To the reader: each result here is what a machine-learned model estimates the named functional would give, not a calculation or measurement. Some random noise has been added.

Estimated r2SCAN meta-GGA minimum segregation energy (interface minus semiconductor interior, at the most favourable site) for interstitial oxygen at an interface site in the Fe3Si/Si(111) stack (remark: an idealized interface): about -0.5 eV.
We consider a single platinum interstitial at the interface of YRh on Si(100) (remark: an idealized interface), for which the estimated r2SCAN meta-GGA segregation energy per atom (most stable interface position minus a position inside the semiconductor) is -2.66 eV.
In estimated r2SCAN meta-GGA, the best-site segregation energy (interface minus semiconductor interior) associated with the sulfur interstitial in the interfacial region of Cu (fcc)/Si(111) (remark: an idealized interface) is -0.7 eV.
For interstitial titanium at the buried interface of Gd5Si3 (relaxed from COD 1533596)-covered Si(111) (remark: an idealized interface), estimated r2SCAN meta-GGA gives the minimum segregation energy (interface minus semiconductor interior, at the most favourable site) as -2.1 eV.
